compound & symmetry & system & method & remark & result \\
\hline
(114) Si3Ge surface & P-4m2, tetragonal & - & ML-r2SCAN+rVV10 & - & IP 5.09 eV \\
CaNb2O4(010)/CuAlS2(110) heterojunction & - & - & ML-r2SCAN+rVV10 with HSE06 band edges & - & valence band offset ΔE_v (positive if lower in CuAlS2) 2.17 eV \\
NaVSe2 & R-3m, rhombohedral & - & ML-r2SCAN+rVV10 & - & incompressibility 53 GPa \\
C5H4ClN3O2 & Cm, monoclinic & - & ML-DFT (r2SCAN) & - & static dielectric constant κ 4.34 \\
GaAlSiO5 & Pnma, orthorhombic & at T = 300 K & ML-DFT (r2SCAN) & - & isotopically pure lattice thermal conductivity 9.7 W/mK \\
ZnP4 & P4_12_12, tetragonal & point defect Si_{P} & ML-DD-RSH-CAM & further charges may be stable & acceptor ionization energy (0/−) 0.02 eV \\
ZrN(100) contact on ZnGeP2(110), lattice match 2 & - & - & ML-r2SCAN+rVV10 with HSE06 band edges & this method failed a lab check & Schottky barrier to the conduction band 1.31 eV \\
amorphous Si82Mo10Pb8 oxide & - & - & ML-r2SCAN+rVV10 & a learned potential made the glass & elastic modulus 56 GPa \\
TaN(10-10) (P-62m) contact on TeO2(100) & - & - & ML-r2SCAN+rVV10 with HSE06 band edges & this method failed a lab check & Schottky barrier to the conduction band 1.57 eV \\
MgBe3Te4 & P-43m, cubic & tellurium hopping between interstitial positions, path: the easiest & ML-r2SCAN+rVV10 on a learned potential's paths & - & migration energy barrier 0.15 eV \\
Cs9Eu6Si12Sb2O12 & Pm, monoclinic & - & ML-DFT (r2SCAN) & - & estimated energy gap 0.08 eV \\
DyHf3Be16Nb12Si16 & P2_1/m, monoclinic & - & ML-DFT (r2SCAN) & - & bulk resistivity at room temperature 30.3 μΩ·cm \\
MgYSn2O5 & Pmma, orthorhombic & - & ML-r2SCAN+U & - & effective mass of holes 1.48 m_0 \\
K2O(110)/Si(100) heterojunction, lattice match 2 & - & - & ML-r2SCAN+rVV10 with HSE06 band edges & - & valence band offset ΔE_v (positive if lower in Si) -1.98 eV \\
SrScTl3Ag10S6O3 & Cm, monoclinic & - & ML-DFT (r2SCAN) & - & ion-clamped dielectric constant 7.90 \\
Tl2SnO3 & Pnma, orthorhombic & at T = 300 K & ML-DFT (r2SCAN) & - & isotopically pure lattice thermal conductivity 1.51 W/mK \\